Surrogate-model predictions for known or invented materials (not calculations).

When PdPt<sub>4</sub>B [C2/c, #15] is calculated with ML-r²SCAN, the CIELAB lightness is 83.4.

When Ba2Co2Pt [P-1] is calculated with ML-r²SCAN, the CIELAB lightness is 73.3.

We ran ML-r²SCAN on Ca<sub>2</sub>AuAl<sub>9</sub> [R-3m, #166] and found that its CIELAB lightness is 86.3.

We ran ML-r2SCAN+rVV10 on Ba<sub>2</sub>Ag<sub>3</sub>AuSb<sub>4</sub> [P-4m2, #115] and found that its CIELAB lightness is 71.6.